Surrogate-model predictions for real and hypothetical materials.

When LiSrSnMg2AlN4 (space group P2/m) is calculated with ML-DFT (r2SCAN), the ρ is 4.20 g cm⁻³. When BaSrSn2As4 (space group #6) is calculated with ML-DFT (r2SCAN), the ρ is 5.37 g cm⁻³.